Properties predicted by machine learning for possibly hypothetical materials (not first-principles results):

Calculations on a-Si<sub>0.69</sub>Al<sub>0.24</sub>Sc<sub>0.07</sub>O<sub>1.56</sub>N<sub>0.19</sub> with ML-r2SCAN meta-GGA (remark: a learned potential made the glass) yield a formation energy of -2.76 eV/atom.
Calculations on CoGa<sub>2</sub>O<sub>6</sub>Pt (space group Cmmm) with ML-r2SCAN+U yield a bulk modulus of 217 GPa.
Calculations on the a-HfO<sub>2</sub>–crystalline HfTi interface with ML-r2SCAN meta-GGA (remark: a learned potential made the glass; this method failed a lab check) yield an effective work function of 3.59 eV.
With ML-r2SCAN meta-GGA, we obtain for AgLa<sub>2</sub>SnY<sub>2</sub>Zn (space group P6/mmm) a bulk modulus of 56 GPa.
Calculations on CdO<sub>6</sub>Ta<sub>2</sub> (space group P-31m) with ML-HSE06, on the structure from r2SCAN yield an electronic permittivity in HSE06 of 4.20.
Calculations on the (100) surface plane of Ge<sub>3</sub>LaRu<sub>4</sub> (space group Im-3m) with ML-r2SCAN meta-GGA yield a surface energy of 1.63 J/m2.
With ML-r2SCAN meta-GGA, we obtain for the (100) surface plane of Ba<sub>4</sub>Sn<sub>2</sub>Sr (space group I4/mcm) a work function of 2.21 eV.
With ML-r2SCAN meta-GGA, we obtain for a-(ZnO)<sub>0.447</sub>(P<sub>2</sub>O<sub>5</sub>)<sub>0.164</sub>(In<sub>2</sub>O<sub>3</sub>)<sub>0.151</sub>(MgO)<sub>0.237</sub> (remark: a learned potential made the glass) a static dielectric constant of 10.6.
Calculations on the 1L-WS<sub>2</sub>/a-Ca<sub>0.6</sub>Al<sub>0.4</sub>O<sub>1.2</sub> interface with ML-r2SCAN with hybrid band edges (remark: a learned potential made the glass; this method failed a lab check) yield an electron barrier of 3.05 eV.
Calculations on Nb on W's site in WSb2O6 (space group P21) with ML-HSE06 hybrid DFT (remark: further charges may be stable) yield a transition level above valence band (0/-1) of 0.49 eV.
With ML-r2SCAN meta-GGA, we obtain for Al<sub>2</sub>Na<sub>2</sub>S<sub>6</sub>Si (space group P1) (at 300 kelvin) an isotopically pure lattice thermal conductivity of 1.15 W/(m K).
Calculations on GdHf<sub>6</sub>O<sub>16</sub>Pa (space group P1) with ML-r2SCAN meta-GGA yield a predicted band gap of 3.31 eV.